Learned estimates of DFT results.

tetragonal NaAl₃Ge₁₂Bi₂O₃₄ (P4); ML-DFT-r2SCAN; estimated minimum direct energy gap: 1.40 eV
tetragonal NiV₂ (I4/mmm); ML-DFT-r2SCAN; ρλ: 8.4 ×10⁻¹⁶ Ω m²
triclinic La₂MgAlO₆ (P1̄); ML-r2SCAN+U; net magnetization: 0.079 μ_B/atom
Na3TlRe4O16 (P3221), at 300 K; ML-DFT-r2SCAN; κ_lat (grain size 100 nm): 0.49 W/(m K)
rhombohedral Ti₂ScNi₉ (R3̄m); ML-DFT-r2SCAN; ρλ along the most favorable axis: 18.3 ×10⁻¹⁶ Ω m²
orthorhombic SiP₂S₇ (Fddd); ML-r2SCAN+rVV10; stiffness coefficient c12: 8 GPa
tetragonal AgIn₃Sb₂Te₂ (P4̄m2); ML-DFT-HSE06; estimated band-gap energy (incl. SOC): 0.19 eV
cubic B₂Sn₂O₇ (Fd3̄m), at 300 K; ML-DFT-r2SCAN; lattice thermal diffusivity: 3.66 mm²/s